Approximate values from a learned model for possibly hypothetical materials (not first-principles results):

## PdGeAsSe (R3m)
ML-r2SCAN results
mean linear thermal expansion at 300 K: 8 ppm/K

## YAl3Ge3 (R-3)
ML-r2SCAN, quasi-harmonic to first order results
mean linear thermal expansion at 300 K by r2SCAN: 10 10⁻⁶/K

## MgSiMo2Pt4 (Fd-3m)
ML-r2SCAN results
mean linear thermal expansion at 300 K: 9 ppm/K

## Li2Y2BeTe5 (P21/m)
ML-r2SCAN+rVV10, quasi-harmonic to first order results
mean linear thermal expansion at 300 K by r2SCAN: 16 10⁻⁶/K

## Th2AlC (Pmn21)
ML-r2SCAN, quasi-harmonic to first order results
mean linear thermal expansion at 300 K by r2SCAN: 8 10⁻⁶/K

## TiMnGe (P-62m)
ML-r2SCAN, quasi-harmonic to first order results
mean linear thermal expansion at 300 K by r2SCAN: 11 10⁻⁶/K

## YInN2 (P-4m2)
ML-r2SCAN results
mean linear thermal expansion at 300 K: 4 ppm/K

## LaCr2C2 (I4/mmm)
ML-r2SCAN results
mean linear thermal expansion at 300 K: 7 ppm/K